Surrogate-model predictions

When hexagonal Co (10-10) on a cubic SrHg (110) substrate is calculated with surrogate r2SCAN+rVV10, the W_sep is 2.46 J/m^2.

We ran surrogate r2SCAN+rVV10 on monoclinic Ir4Si5 (001) on a tetragonal BaTiO3 (100) substrate (remark: this method failed a lab check: work of separation) and found that its W_sep is 2.09 J/m^2.

When orthorhombic MoO3 (100) on a rhombohedral RbErS2 (10-14) substrate is calculated with surrogate r2SCAN+rVV10, the W_sep is 0.47 J/m^2.

We ran surrogate r2SCAN+rVV10 on cubic YPt3 (100) on a MAX-phase Ti2AlN (0001) substrate and found that its W_sep is 5.77 J/m^2.

We ran surrogate r2SCAN+rVV10 on orthorhombic LaYO3 (100) on a rhombohedral KDyS2 (10-14) substrate and found that its W_sep is 1.01 J/m^2.

We ran surrogate r2SCAN+rVV10 on F-43m AlP(111)A on R-3m SnSb2Te4(0001) and found that its W_sep is 0.6 J/m^2.

We ran surrogate r2SCAN+rVV10 on hexagonal PbI2 (0001) on a tetragonal TeO2 (110) substrate and found that its W_sep is 0.18 J/m^2.

When Cmcm ZrSi(010) on Cmcm ZrSi2(001) is calculated with surrogate r2SCAN+rVV10, the W_sep is 2.53 J/m^2.

When tetragonal Hf3Te2 (001) on an orthorhombic Ni2Ge (100) substrate is calculated with surrogate r2SCAN+rVV10, the W_sep is 1.08 J/m^2.

When a Ru (0001)/TiAl-terminated Ti3AlN (001) (antiperovskite type) stack is calculated with surrogate r2SCAN+rVV10 (remark: this method has passed no lab check, and failed one on pairs that react), the W_sep is 4.7 J/m^2.

When cubic TmAu (100) on a cubic LaRh2 (100) substrate is calculated with surrogate r2SCAN+rVV10, the W_sep is 3.24 J/m^2.

When rhombohedral Ni3C (01-12) on an orthorhombic CaAg (010) substrate is calculated with surrogate r2SCAN+rVV10, the W_sep is 2.92 J/m^2.

When a Na (110)/YVO4 (110) (zircon type) stack is calculated with surrogate r2SCAN+rVV10 (remark: this method failed a lab check: a work of adhesion's change between two substrates), the W_sep is 0.7 J/m^2.

When hexagonal Re (10-10) on a B27-TiB (210) substrate is calculated with surrogate r2SCAN+rVV10, the W_sep is 5.73 J/m^2.

We ran surrogate r2SCAN+rVV10 on cubic LaRu2 (100) on a L10 MnPt (001) substrate and found that its W_sep is 3.93 J/m^2.

We ran surrogate r2SCAN+rVV10 on hexagonal Ru7B3 (0001) on a hexagonal MoTe2 (0001) substrate (remark: this method failed a lab check: work of separation) and found that its W_sep is 1.74 J/m^2.

We ran surrogate r2SCAN+rVV10 on P-4m2 CdZnTe2(100) [zincblende (110)] on Pca21 PtGeSe(010) and found that its W_sep is 0.57 J/m^2.

We ran surrogate r2SCAN+rVV10 on a NiAl (110)/V2C (110) (ζ-Fe2N type) stack (remark: this method has passed no lab check, and failed one on pairs that react) and found that its W_sep is 3.59 J/m^2.

When Ba(110) on RuO2(110) (rutile structure) is calculated with surrogate r2SCAN+rVV10 (remark: this method has passed no lab check, and failed one on pairs that react), the W_sep is 3.15 J/m^2.

When fcc Al (111) on an AlB2-type ThNi2 (10-10) substrate is calculated with surrogate r2SCAN+rVV10, the W_sep is 4.07 J/m^2.

We ran surrogate r2SCAN+rVV10 on a Pb (111)/SrHfO3 (001) (orthorhombic perovskite type) stack (remark: this method failed a lab check: a work of adhesion's change between two substrates) and found that its W_sep is 0.62 J/m^2.

We ran surrogate r2SCAN+rVV10 on tetragonal AgGaSe2 (110) on a tetragonal KInTe2 (110) substrate and found that its W_sep is 0.78 J/m^2.

We ran surrogate r2SCAN+rVV10 on cubic ScS (100) on a cubic LaN (100) substrate (remark: this method failed a lab check: work of separation) and found that its W_sep is 2.33 J/m^2.

When Pnnm CaBr2(100) on P-62m CaAgAs(10-10) is calculated with surrogate r2SCAN+rVV10, the W_sep is 0.97 J/m^2.